Rough figures, taken from calculations and perturbed at random

According to approximate HSE, interstitial H next to interstitial H in 3C-SiC (F-43m) has an E_bind for H(i)^- + H(i)^+ -> (H(i)–H(i))^0 (> 0 is attractive) of 1.66 eV.

According to approximate HSE, substitutional Hf on the Al site neighboring substitutional Ti on the Al site in AlN has an E_bind for Hf(Al)^+ + Ti(Al)^0 -> (Hf(Al)–Ti(Al))^+ (> 0 is attractive) of -0.03 eV.

According to approximate HSE, substitutional F on the O site neighboring substitutional Mg on the Ti site in antiferrodistortive TiSrO3 (remark: sensitive to the host's soft mode; the perfect host can distort, which the reference lacks) has an E_bind for E_F = E_v + E_g/2 (> 0 is attractive) of 0.32 eV.

According to approximate HSE, a B-on-N antisite neighboring a H interstitial in h-BN (P63/mmc, No. 194) has an E_bind for neutral defects (> 0 is attractive) of 3.04 eV.